Machine-learning estimates, not calculations

β-Ga2O3, Na at a site normally held by Ga immediately neighbouring Si at a site normally held by Ga / ML-predicted HSE06 / binding energy with the Fermi level at the host's own trapped hole's level 0.09 eV
Hf0.5Zr0.5O2 in hafnia's polar orthorhombic form, with Hf and Zr in alternate (001) planes, complex of a vacant O site and a Zr atom at an interstitial site / ML-HSE06 / binding energy for v_O(0) + Zr_i(+1) → v_O–Zr_i(+1) 1.47 eV